Machine-learning estimates, not calculations

ML-r²SCAN+rVV10 run on trigonal SrMg2As2 (0001)/monoclinic Cu2SiS3 (010) stack finished: work of separation = 0.85 J/m²
ML-r²SCAN+rVV10 run on cubic Cr (110)/orthorhombic Pb2OClF (001) stack (remark: this method failed a lab check: work of separation) finished: work of separation = 1.3 J/m²
ML-r²SCAN+rVV10 run on tetragonal CuInS2 (110)/tetragonal LaOF (100) stack finished: work of separation = 1.22 J/m²
ML-r²SCAN+rVV10 run on P63/mmc Mg(0001) on Pnma CaSnO3(100) (remark: this method failed a lab check: work of separation) finished: work of separation = 2.37 J/m²
ML-r²SCAN+rVV10 run on Pm-3m CoGa(111) on F-43m InP(111)A (remark: this method failed a lab check: work of separation) finished: work of separation = 2.94 J/m²
ML-r²SCAN+rVV10 run on tetragonal NbPd3 (001)/cubic TiC (100) stack finished: work of separation = 3.3 J/m²
ML-r²SCAN+rVV10 run on cubic Ti3InN (100)/orthorhombic NiB (010) stack finished: work of separation = 4.36 J/m²
ML-r²SCAN+rVV10 run on Pnma TiSi(110) on Pm-3m CsCl(110) (remark: this method failed a lab check: work of separation) finished: work of separation = 0.64 J/m²